Surrogate-model predictions

Crystal; System; Method; Binding energy associated with Ag_Hf(-1) + N_i(+2) → Ag_Hf–N_i(+1) [eV]
monoclinic HfO2; Ag at a site normally held by Hf next to the N interstitial; ML-HSE06; 2.02